Task: estimate the ML-r²SCAN result for glassy In0.97Si0.03O1.515 (remark: a learned potential made the glass).
Answer: DC dielectric constant 15.8

Task: estimate the ML-r²SCAN result for amorphous As29In5Se66 (remark: a learned potential made the glass).
Answer: DC dielectric constant 12.2

Task: estimate the ML-r²SCAN result for glassy Sn0.56Mg0.28Zn0.16O1.56 (remark: a learned potential made the glass).
Answer: DC dielectric constant 13.7

Q: What does ML-r²SCAN give for glassy Zn0.41Si0.3W0.29O1.88 (remark: a learned potential made the glass)?
A: The DC dielectric constant is 8.4.

Q: What does ML-r²SCAN give for glassy SiCaBOxNy (Si:Ca:B = 45:28:27, O:N = 70:30) (remark: a learned potential made the glass)?
A: The DC dielectric constant is 7.8.

Task: estimate the ML-r²SCAN result for glassy Pb0.54Al0.46O1.23 (remark: a learned potential made the glass).
Answer: DC dielectric constant 15.0

Q: What does ML-r²SCAN give for glassy Ge0.18Te0.49Se0.33 (remark: a learned potential made the glass)?
A: The DC dielectric constant is 17.7.

Q: What does ML-r²SCAN give for glassy Ta0.63Al0.37O2.13 (remark: a learned potential made the glass)?
A: The DC dielectric constant is 13.4.

Task: estimate the ML-r²SCAN result for glassy Si0.43Lu0.29Sc0.28O1.715 (remark: a learned potential made the glass).
Answer: DC dielectric constant 10.4

Q: What does ML-r²SCAN give for glassy W0.52Hf0.34Te0.14O2.52 (remark: a learned potential made the glass)?
A: The DC dielectric constant is 12.2.

Q: What does ML-r²SCAN give for glassy Hf0.66Zr0.27Si0.07O2 (remark: a learned potential made the glass)?
A: The DC dielectric constant is 19.2.

Task: estimate the ML-r²SCAN result for glassy Hf0.82Ba0.18O1.82 (remark: a learned potential made the glass).
Answer: DC dielectric constant 17.3

Task: estimate the ML-r²SCAN result for amorphous Si53Al47 oxynitride with 54% N (remark: a learned potential made the glass).
Answer: DC dielectric constant 8.4

Q: What does ML-r²SCAN give for glassy SiCaOxNy (Si:Ca = 91:9, O:N = 6:94) (remark: a learned potential made the glass)?
A: The DC dielectric constant is 9.2.

Task: estimate the ML-r²SCAN result for amorphous Si55Hf32B13 oxide (remark: a learned potential made the glass).
Answer: DC dielectric constant 6.73

Q: What does ML-r²SCAN give for (SiO₂)₀.₄₆(ZrO₂)₀.₃₇(CaO)₀.₁₃(ZnO)₀.₀₄ glass (remark: a learned potential made the glass)?
A: The DC dielectric constant is 10.7.

Q: What does ML-r²SCAN give for glassy Zr0.43Hf0.29Lu0.21Ti0.07O1.895 (remark: a learned potential made the glass)?
A: The DC dielectric constant is 20.5.

Task: estimate the ML-r²SCAN result for amorphous Zn85Al15 oxide (remark: a learned potential made the glass).
Answer: DC dielectric constant 11.4

Task: estimate the ML-r²SCAN result for glassy B0.41Y0.38Si0.18Zn0.03O1.575 (remark: a learned potential made the glass).
Answer: DC dielectric constant 9.7

Task: estimate the ML-r²SCAN result for glassy Ta0.52Nb0.25Ba0.23O2.155 (remark: a learned potential made the glass).
Answer: DC dielectric constant 17.4

Task: estimate the ML-r²SCAN result for glassy Hf0.86Sc0.11Si0.03O1.945 (remark: a learned potential made the glass).
Answer: DC dielectric constant 18.8

Task: estimate the ML-r²SCAN result for glassy Pb0.45Si0.33Te0.14Ta0.08O1.59 (remark: a learned potential made the glass).
Answer: DC dielectric constant 14.7

Task: estimate the ML-r²SCAN result for glassy Zr0.3Al0.3Hf0.23Sc0.17O1.765 (remark: a learned potential made the glass).
Answer: DC dielectric constant 17.7

Task: estimate the ML-r²SCAN result for glassy Hf0.27Si0.48As0.16Se0.09 (remark: a learned potential made the glass).
Answer: DC dielectric constant 16.8

Q: What does ML-r²SCAN give for amorphous Zr93Nb7 oxynitride with 40% N (remark: a learned potential made the glass)?
A: The DC dielectric constant is 29.2.

Task: estimate the ML-r²SCAN result for glassy Al0.28As0.24Se0.48 (remark: a learned potential made the glass).
Answer: DC dielectric constant 10.2

Q: What does ML-r²SCAN give for glassy Ga0.59Al0.22Ta0.12Zr0.07O1.655 (remark: a learned potential made the glass)?
A: The DC dielectric constant is 12.2.

Q: What does ML-r²SCAN give for amorphous Si63Co37 oxynitride with 50% N (remark: a learned potential made the glass)?
A: The DC dielectric constant is 8.8.

Task: estimate the ML-r²SCAN result for amorphous Al55Ca25Zn20 oxide (remark: a learned potential made the glass).
Answer: DC dielectric constant 10.0

Q: What does ML-r²SCAN give for glassy Ge0.29Sb0.26Se0.45 (remark: a learned potential made the glass)?
A: The DC dielectric constant is 24.0.

Q: What does ML-r²SCAN give for non-crystalline Ag0.74Ge0.26 (remark: a learned potential made the glass)?
A: The DC dielectric constant is 20.1.

Task: estimate the ML-r²SCAN result for amorphous Si94Bi6 oxynitride with 66% N (remark: a learned potential made the glass).
Answer: DC dielectric constant 7.9